a-Si–Se (14 at.% Si and 86 at.% Se) by an ML model of a learned potential → ρ 3.67 g/cm3
amorphous Si50S27La23 oxide by an ML model of a learned potential → ρ 3.32 g/cm3
a-Ti-Si-Sr-O-N (cation ratio Ti:Si:Sr = 48:39:13, N/(N+O) = 0.29) by an ML model of a learned potential → ρ 3.69 g/cm3
a-Si-Mg-Sc-O-N (cation ratio Si:Mg:Sc = 77:14:9, N/(N+O) = 0.15) by an ML model of a learned potential → ρ 2.56 g/cm3
amorphous La oxynitride with 5% N by an ML model of a learned potential → ρ 5.72 g/cm3
amorphous As21Ga9Se33S37 by an ML model of a learned potential → ρ 3.58 g/cm3
a-Si-Al-O-N (cation ratio Si:Al = 97:3, N/(N+O) = 0.13) by an ML model of a learned potential → ρ 2.35 g/cm3
a-Ga–As–Te–S (8 at.% Ga, 48 at.% As, 13 at.% Te and 31 at.% S) by an ML model of a learned potential → ρ 4.11 g/cm3